Estimates, from a fitted model

For each compound: ML-estimated fundamental gap [eV]; ML-estimated coefficient of linear thermal expansion [10⁻⁶/K]
CeAu₅ClO₁₁: 1.92 12.5
Na₂GeS₃: 3.18 21.0
Sr₈Ga₁₀Eu₁₂O₄₁: 3.09 9.4
NdCd3P3: 0.81 10.7
Ti₁₂Na₂O₂₅: 3.28 8.3
Ba₃Bi₂Te₀.₉₉Se₀.₀₁S₉: 1.58 15.7
LiAs₂O₄: 4.09 24.3
BaGa(BrO3)5: 4.87 32.1